β-(AlxGa1−x)2O3 (x = 0.375)/β-Al1.25In0.5Ga0.25O3 heterojunction, pseudomorphic on β-Al0.5Ga1.5O3(001) by an ML model of a dielectric-dependent hybrid+SOC (remark: this method failed a lab check) => VBO (β-Al0.75Ga1.25O3 − β-Al1.25In0.5Ga0.25O3) -0.04 eV
PbTiO3/PbZrxGe1−xO3 (x = 0.25) heterojunction, pseudomorphic on SrTiO3(001) by an ML model of a dielectric-dependent hybrid+SOC (remark: this method failed a lab check) => VBO (PbTiO3 − PbZr0.25Ge0.75O3) 0.35 eV
β-(AlxIn1−x)2O3 (x = 0.75)/β-(AlxGa1−x)2O3 (x = 0.25) heterojunction, pseudomorphic on β-Al1.5In0.25Ga0.25O3(010) by an ML model of a dielectric-dependent hybrid+SOC (remark: this method failed a lab check) => VBO (β-Al1.5In0.5O3 − β-Al0.5Ga1.5O3) -0.29 eV
KxAg1−xTaO3 (x = 0.5)/YScO3 heterojunction, pseudomorphic on BaTiO3(001) by an ML model of a dielectric-dependent hybrid+SOC (remark: this method failed a lab check) => VBO (K0.5Ag0.5TaO3 − YScO3) 0.22 eV
LaScO3/BaTiO3 heterojunction, pseudomorphic on KNbO3(001) by an ML model of a dielectric-dependent hybrid+SOC (remark: this method failed a lab check) => VBO (LaScO3 − BaTiO3) -0.25 eV
PbZrxTi1−xO3 (x = 0.25)/SrxPb1−xZrO3 (x = 0.5) heterojunction, pseudomorphic on SrTiO3(001) by an ML model of a dielectric-dependent hybrid+SOC (remark: this method failed a lab check) => VBO (PbZr0.25Ti0.75O3 − Sr0.5Pb0.5ZrO3) 0.00 eV
β-Al0.75In0.5Ga0.75O3/β-Al0.25In0.25Ga1.5O3 heterojunction, pseudomorphic on β-Al1.25In0.25Ga0.5O3(010) by an ML model of a dielectric-dependent hybrid+SOC (remark: this method failed a lab check) => VBO (β-Al0.75In0.5Ga0.75O3 − β-Al0.25In0.25Ga1.5O3) 0.05 eV
β-Al0.5In0.25Ga1.25O3/β-(AlxGa1−x)2O3 (x = 0.625) heterojunction, pseudomorphic on β-Al1.25In0.25Ga0.5O3(001) by an ML model of a dielectric-dependent hybrid+SOC (remark: this method failed a lab check) => VBO (β-Al0.5In0.25Ga1.25O3 − β-Al1.25Ga0.75O3) 0.29 eV
β-(AlxGa1−x)2O3 (x = 0.625)/β-Al0.25In0.25Ga1.5O3 heterojunction, pseudomorphic on β-Al1.25In0.5Ga0.25O3(−201) by an ML model of a dielectric-dependent hybrid+SOC (remark: this method failed a lab check) => VBO (β-Al1.25Ga0.75O3 − β-Al0.25In0.25Ga1.5O3) -0.36 eV
NaSbO3/K0.5Na0.5SbO3 on AgNbO3(001) by an ML model of a dielectric-dependent hybrid+SOC (remark: this method failed a lab check) => VBO (NaSbO3 − K0.5Na0.5SbO3) -0.14 eV
β-AlxIn1−xGaO3 (x = 0.5)/β-Ga2O3 heterojunction, pseudomorphic on β-Al0.75In0.5Ga0.75O3(001) by an ML model of a dielectric-dependent hybrid+SOC (remark: this method failed a lab check) => VBO (β-Al0.5In0.5GaO3 − β-Ga2O3) 0.14 eV
β-Al0.25In0.5Ga1.25O3/β-Al0.75In0.5Ga0.75O3 heterojunction, pseudomorphic on β-AlGaO3(010) by an ML model of a dielectric-dependent hybrid+SOC (remark: this method failed a lab check) => VBO (β-Al0.25In0.5Ga1.25O3 − β-Al0.75In0.5Ga0.75O3) 0.11 eV